Estimated by a model fitted to DFT

KBrO3(11-20) (R3m)/HfO2(101) (P42/nmc) interface by surrogate r2SCAN+rVV10 -> interfacial work of separation 0.59 J m⁻²